In place of calculations or measurements, all entries below give a machine-learned model's estimate of what the named method would yield. Some random noise has been added.

Here the segregation energy per atom (most stable interface position minus a position inside the semiconductor) for one titanium atom in an interstitial position sitting between the Pd film and the Si (111) surface (remark: an idealized interface) is given by surrogate r2SCAN as -1.56 eV.
Within the surrogate r2SCAN approximation, the interface segregation energy for Ni<sub>2</sub>Si (Co2Si type) on SiGe (100) with one gallium atom in place of a host Si atom at the interface (remark: an idealized interface) takes the value about -0.2 eV.
Estimated bulk-to-interface transfer energy (dopant energy at the best interface site minus that in the semiconductor) for an extra boron atom between lattice sites at the plane of contact between Ti<sub>2</sub>Pd<sub>3</sub> (relaxed from COD 1522188) and Si (100) (remark: an idealized interface) (surrogate r2SCAN): about -3.9 eV.
The surrogate r2SCAN number for the interfacial dopant segregation energy of an interface between a-Si<sub>0.9</sub>Ge<sub>0.1</sub>O<sub>2</sub> and Si (100) containing the Al_Si substitutional defect (remark: an idealized interface; a learned potential made the glass) is -1.0 eV.
Going by surrogate r2SCAN, the segregation energy (final minus initial energy as the dopant leaves the semiconductor interior for the best interface site) for one gallium atom in place of a host Ge atom at the ZrGe<sub>2</sub>/Ge (111) interface (remark: an idealized interface) should be -0.3 eV.
The interface segregation energy (lowest-energy interface site minus semiconductor bulk site) obtained with surrogate r2SCAN for aluminum on a host lattice site where Cr<sub>3</sub>Si (A15) meets Si (100) (remark: an idealized interface) is about -1.8 eV.
When a single tellurium atom replacing Si located at the Si (110)/V<sub>3</sub>Si boundary (remark: an idealized interface) is treated with surrogate r2SCAN, the interface segregation energy is about -2.0 eV.
Evaluating the dopant segregation energy for an interstitial nickel atom at the junction of HfGe and Si (111) (remark: an idealized interface) with surrogate r2SCAN gives about -2.27 eV.
